These calculated values have been blurred a little, so none is exact

With approximate hybrid DFT (HSE06), we obtain for the carbon–tungsten complex (C_{O}–W_{In}) in bixbyite In2O3 (remark: C_O(+6) may not be converged; a level of C_O–W_In may be missing) an association energy (E_F = E_v + E_g/2, positive if bound) of -3.63 eV.
Calculations on the silicon–nitrogen complex (Si_{C}–N_{i}) in 4H-SiC (P63mc, no. 186) with approximate hybrid DFT (HSE06) (remark: Si_C–N_i(+3) can rearrange into a lower defect; Si_C–N_i can rearrange into a lower defect; N_i can rearrange into a lower defect) yield an association energy (Si_{C}^1+ + N_{i}^2+ -> (Si_{C}-N_{i})^3+, positive if bound) of 2.61 eV.